Al₂Mn₄Mo₃V₃ (P1̄) was studied in ML-r2SCAN, where its magnetic moment equals 0.011 Bohr magnetons per atom.
AlCa₂O₅Sm (Ima2) was studied in ML-r2SCAN, where its vib. free energy (298 K) equals 36 meV per atom.
Within ML-r2SCAN, Ga₇In₄Zn₆Zr (I222) is found to have a density of states at the Fermi level of 0.330 per eV per atom.
CdI₄Pb (P2/m) was studied in ML-r2SCAN, where its E equals 16.2 GPa.
CuS₂Y (I4̄2d) was studied in ML-r2SCAN, where its ΔE to next CB equals 0.21 eV.
Within ML-r2SCAN, AgInLaY (F4̄3m) is found to have a σ_abs/V for a small spherical nanoparticle in water at λ = 700–1350 nm of 6.16 μm²/μm³.
Cs₂Hf₂O₂S₈Sm₂W (Pmmn) was studied in ML-r2SCAN+rVV10 shifted to the HSE06 gap, where its optical birefringence (λ → ∞) equals 0.31.
Rh₄RuY₅ (P4/mmm) was studied in ML-r2SCAN, where its interband contribution to ε2 at 1.5 eV equals 15.3.
Within ML-r2SCAN, Au₂NiTi (Pmmn) is found to have an interband contribution to ε2 at 1 eV of 29.5.
ScAu4 (I4/mmm) was studied in ML-r2SCAN, where its T_lum (film thickness 10 nm) equals 26.2 %.
Cr₂MgO₈Zn (P3̄) was studied in ML-r2SCAN, where its electronic polarizability equals 17.0 Å³ per formula unit.
AuCa₂Ni (Amm2) was studied in ML-r2SCAN, where its resistivity × MFP, worst axis equals 29.8 ×10⁻¹⁶ Ω m².